ML-r2SCAN predicts that Ba$_2$Zn$_3$Ga$_5$ in P-4m2, tetragonal has an imaginary permittivity ε″ at 633 nm of 22.

ML-r2SCAN gives Rh$_2$PdIn in I-4m2, tetragonal an imaginary permittivity ε″ at 633 nm of 27.

ML-r2SCAN gives Ca3Mg2Al in P-3m1 an imaginary permittivity ε″ at 633 nm of 15.

ML-r2SCAN predicts that Y$_8$Ti$_3$Al$_{12}$Au in P6$_3$/mmc, hexagonal has an imaginary permittivity ε″ at 633 nm of 22.